These calculated values have been blurred a little, so none is exact.

We report the approximate r²SCAN (Ansatz, relaxing) segregation energy normalised per defect for a Σ5(210) grain boundary in Ir with Si in hole 1 as -1.72 eV.
[approximate r²SCAN (Ansatz, relaxing)] The segregation energy normalised per defect for a Σ27(552) grain boundary in Mo with S for its roomy atom and S for its tight atom is about -2.17 eV.
Using approximate HSE06 (Ansatz, on a learned potential's structure, coarse mesh), we find that the segregation energy normalised per defect for the Cu Σ5(210) grain boundary with S at both interstitial site 1 and the loose substitutional site is -1.27 eV.
The segregation energy normalised per defect for a Σ3(111) twin boundary in W with C occupying interstitial position 1, according to approximate DFT (r2SCAN), is -2.81 eV.
The value we adopt for the approximate r²SCAN (VASP, on a learned potential's structure, cutoff ev: 450, mesh ang: 32, semicore: True) segregation energy normalised per defect of the C-doped Rh Σ5(310) GB (interstitial site 1) is about -0.54 eV.
